Machine-learning estimates, not calculations

Calculations on the ZrSi2(001)/Ag(100) interface with ML-predicted r²SCAN+rVV10 yield a work per unit area to separate the interface into two free surfaces of 2.09 J m-2.